Predictions of a model fitted to DFT for real and hypothetical materials

Ce₃Y₆Sc₃Sn₁₄Sb₃Pt₆ (P3m1) by ML-r2SCAN => estimated VBM–CBM gap 0.00 eV
HgGe2S4 (I4/m) by ML-r2SCAN+rVV10 => estimated VBM–CBM gap 1.57 eV
YRbCs₂H₅F (P2₁/m) by ML-r2SCAN0 => estimated VBM–CBM gap 4.88 eV
In₃Ca₉N₂ (P-3m1) by ML-r2SCAN => estimated VBM–CBM gap 0.00 eV